Cs$_{2}$PuRuO$_{6}$ (C2/c, monoclinic); ML-r2SCAN meta-GGA; electron effective mass: 4 m_e
Ra2PbTeO6 (Fm-3m); ML-r2SCAN meta-GGA; electron effective mass: 0.4 m_e
CdSnAsP (Cc); ML-r2SCAN meta-GGA; electron effective mass: 0.05 m_e
CdHg2Te7Se2 (P4/n); ML-r2SCAN+rVV10; electron effective mass: 0.3 m_e
CuNi$_{2}$Mn$_{3}$(PO$_{4}$)$_{6}$ (P-1, triclinic); ML-r2SCAN+U; electron effective mass: 4 m_e
ZnTlBr4 (P-42c); ML-r2SCAN+rVV10; electron effective mass: 2.0 m_e
MnF$_{5}$ (P2$_{1}$, monoclinic); ML-r2SCAN+U; electron effective mass: 8 m_e
C$_{40}$H$_{34}$N$_{4}$ (P-1, triclinic); ML-r2SCAN+rVV10; electron effective mass: 5 m_e